Surrogate-model predictions

According to surrogate r2SCAN+rVV10, I4/mcm Ta2Si(101) on Pnnm Ti2Se(100) has a W_sep of 3.29 J m⁻².

At the surrogate r2SCAN+rVV10 level, TiSe2 (0001) [P-3m1]/Ba4As2O (101) [I4/mmm] (remark: this method failed a lab check: work of separation) shows a W_sep of 0.71 J m⁻².

At the surrogate r2SCAN+rVV10 level, ThRh3 (110) [Pm-3m]/PtSn2 (110) [Fm-3m] shows a W_sep of 3.36 J m⁻².

At the surrogate r2SCAN+rVV10 level, P63/mmc Pt2B(0001) on Fm-3m TiN(100) shows a W_sep of 2.22 J m⁻².